{"compound": "Ba2ZnN2 (110) covered by TaC (100)", "method": "ML-r2SCAN+rVV10", "remark": "this method failed a lab check", "work of separation [J/m2]": 1.3}
{"compound": "TaAs (001) covered by Ru (10-11)", "method": "ML-r2SCAN+rVV10", "remark": "this method failed a lab check", "work of separation [J/m2]": 5.8}
{"compound": "Ba4As2O (001) covered by PtGe2 (101)", "method": "ML-r2SCAN+rVV10", "remark": "this method failed a lab check", "work of separation [J/m2]": 1.1}
{"compound": "CaSe (100) covered by SrAl4O7 (110), lattice match 2", "method": "ML-r2SCAN+rVV10", "remark": "this method failed a lab check", "work of separation [J/m2]": 1.1}
{"compound": "bcc W (111) covered by ZrSiS (001)", "method": "ML-r2SCAN+rVV10", "remark": "this method failed a lab check", "work of separation [J/m2]": 2.1}
{"compound": "ferroelectric orthorhombic ZrO2 (210) covered by IrSi (101)", "method": "ML-r2SCAN+rVV10", "remark": "this method failed a lab check", "work of separation [J/m2]": 1.7}
{"compound": "PrNbO4 (110) covered by VP (10-10)", "method": "ML-r2SCAN+rVV10", "remark": "this method failed a lab check", "work of separation [J/m2]": 0.6}
{"compound": "InGaSb2 (001) [zincblende (100)] covered by bcc W (111)", "method": "ML-r2SCAN+rVV10", "remark": "this method failed a lab check", "work of separation [J/m2]": 3.0}
{"compound": "C2/m Ga2O3(100) on I4/mmm Ca4As2O(001)", "method": "ML-r2SCAN+rVV10", "remark": "this method failed a lab check", "work of separation [J/m2]": 0.9}
{"compound": "CaMg2Bi2 (0001) covered by CoSn2 (101)", "method": "ML-r2SCAN+rVV10", "remark": "this method failed a lab check", "work of separation [J/m2]": 0.8}
{"compound": "Li3P (0001) covered by Cu (100)", "method": "ML-r2SCAN+rVV10", "remark": "this method failed a lab check", "work of separation [J/m2]": 1.2}
{"compound": "Fm-3m ZrC(100) on Fm-3m LiF(100)", "method": "ML-r2SCAN+rVV10", "remark": "this method failed a lab check", "work of separation [J/m2]": 0.4}
{"compound": "RuB2 (100) covered by TmAu (110)", "method": "ML-r2SCAN+rVV10", "remark": "this method failed a lab check", "work of separation [J/m2]": 3.3}
{"compound": "YPO4 (100) covered by MoSe2 (0001)", "method": "ML-r2SCAN+rVV10", "remark": "this method failed a lab check", "work of separation [J/m2]": 0.3}
{"compound": "Sr4As2O (001) covered by fcc Co (111)", "method": "ML-r2SCAN+rVV10", "remark": "this method failed a lab check", "work of separation [J/m2]": 1.4}
{"compound": "RbLaSe2 (0001) covered by Ag3Sn (001)", "method": "ML-r2SCAN+rVV10", "remark": "this method failed a lab check", "work of separation [J/m2]": 0.3}